Surrogate-model predictions for materials that may not exist:

With ML-r2SCAN meta-GGA, we obtain for Co₄Pd₈Rh (space group C2/m, monoclinic) a DOS spin polarization at E_F of -61 %.
With ML-r2SCAN meta-GGA, we obtain for Zn₂CuGeRh₃₄S₃₀O₄ (space group Pmmn, orthorhombic) a root mean square (RMS) electron velocity on the Fermi surface of 2.94 ×10⁵ m/s.
Calculations on Sc₂OSe (space group R-3m, rhombohedral) with ML-r2SCAN meta-GGA yield a root mean square (RMS) electron velocity on the Fermi surface of 3.13 ×10⁵ m/s.
Calculations on HfFe₄Sn₂ (space group R32, rhombohedral) with ML-r2SCAN meta-GGA yield a lowest plasmon energy of 16.7 eV.
Calculations on YMnGe₂ (space group Cmcm, orthorhombic) with ML-r2SCAN meta-GGA yield a volume-normalized absorption cross section of a small nanosphere in water (400–700 nm) of 14.3 μm²/μm³.
With ML-r2SCAN meta-GGA, we obtain for Ga2Mg (space group Fd-3m) a Re(ε) at 633 nm of -36.9.
Calculations on La₄Al₆O₁₅ (space group C2/c, monoclinic) with ML-r²SCAN + SOC yield a r2SCAN-calculated gap including spin-orbit effects of 4.90 eV.
With ML-r2SCAN meta-GGA, we obtain for Ca₂Mg₈Ga₃Si₂Rh₆ (space group Immm, orthorhombic) a ρλ product along the least favorable axis of 33.7 ×10⁻¹⁶ Ω m².
Calculations on AgCdInS₃ (space group Cm, monoclinic) with ML-HSE06 hybrid DFT yield a birefringence of 0.030.
With ML-HSE06 hybrid DFT, we obtain for Cs3NaBe2H8 (space group P-3m1) a predicted E_g (with SOC) of 5.13 eV.
With ML-HSE06 hybrid DFT, we obtain for SrCoRuO₅ (space group C2/c, monoclinic) a predicted lowest direct bandgap of 1.96 eV.
With ML-r2SCAN meta-GGA, we obtain for La₂Pt₄AuGa₃ (space group P-4m2, tetragonal) an interband contribution to ε_2 at 0.75 eV of 54.
With ML-r2SCAN meta-GGA, we obtain for Sc₄Mg (space group I4/mmm, tetragonal) a reflectivity for light of wavelength 550 nm of 50.6 %.
Calculations on In₂AsO₂ (space group I4/mmm, tetragonal) with ML-r2SCAN meta-GGA yield a C11 of 139 GPa.
With ML-r²SCAN with HSE06's shift, we obtain for a-Ta₀.₈₄Ti₀.₁₆O₂.₄₂ (remark: a learned potential made the glass; this method failed a lab check) a refractive index (633 nm) of 2.148.
With ML-r2SCAN meta-GGA, we obtain for Zr3AgTi2 (space group P4/mmm) an interband contribution to ε_2 at 1.25 eV of 39.5.
With ML-HSE06 hybrid DFT, we obtain for AuIn₂GaO₅ (space group Cmcm, orthorhombic) an optical index n of 2.14.
Calculations on Y3Ga2P2 (space group Immm) with ML-r2SCAN meta-GGA yield a visible light transmission (VLT) through a 10 nm film of 35.5 %.
Calculations on Zr5GaIn4 (space group P4/mmm) with ML-r2SCAN meta-GGA (remark: probably metallic, and in good metals electrons carry most of the heat) yield a minimum lattice thermal conductivity of 0.732 W/m·K.
With ML-r2SCAN meta-GGA, we obtain for Hf₂GaB₂ (space group Cmmm, orthorhombic) an unscreened plasma energy (minimum over polarisation directions) of 3.82 eV.
Calculations on Hf₅Rh₆Sn (space group Cmmm, orthorhombic) with ML-r2SCAN meta-GGA yield a reflectivity for light of wavelength 550 nm of 39.8 %.
Calculations on USc7N8 (space group Fm-3m) with ML-r2SCAN meta-GGA yield a volumetric mass density of 5.85 g/cm^3.
With ML-r2SCAN meta-GGA, we obtain for CuIn₂AlSe₄ (space group I-42m, tetragonal) a T_Debye of 191 K.
With ML-r²SCAN+rVV10, we obtain for Nb₂Ge₃As₄Se₂₀ (space group P-1, triclinic) a phonon free energy at 1000 K of -442 meV per atom.
Calculations on CrNbC (space group Pnma, orthorhombic) with ML-r2SCAN meta-GGA yield a reflectivity for light of wavelength 450 nm of 51.0 %.
Calculations on interstitial Cd in Ni5CdO6 (space group C2/m) (in the growth that favours it most) with ML-r²SCAN with HSE06 band edges (remark: further charges may be stable) yield a formation energy (charge -1, Fermi level at VBM) of 10.13 eV.
With ML-r²SCAN+rVV10, we obtain for Th₄Ru₃P₂ (space group C2/m, monoclinic) a volume per atom of 22.1 Å^3/atom.
With ML-r2SCAN meta-GGA, we obtain for Cr₃Ga₅ (space group Cmmm, orthorhombic) a ρλ product along the least favorable axis of 30.4 ×10⁻¹⁶ Ω m².
Calculations on SrCoBr₄ (space group Ima2, orthorhombic) with ML-r²SCAN+U+rVV10 shifted to the HSE06 gap yield a threshold energy for direct absorption of 1 per micrometer of 4.12 eV.
With ML-r2SCAN meta-GGA, we obtain for Au₅As₂P₂ (space group Pmma, orthorhombic) an energy width ΔE of the hyperbolic window of 0.001 eV.
With ML-r2SCAN meta-GGA, we obtain for AlCd₆Ga₂Bi₃S₁₈ (space group P2₁/c, monoclinic) a volumetric mass density of 4.69 g/cm^3.
Calculations on Y₆SnSi₂ (space group P-62m, hexagonal) with ML-r²SCAN+rVV10 yield a predicted E_g (with SOC) of 0.00 eV.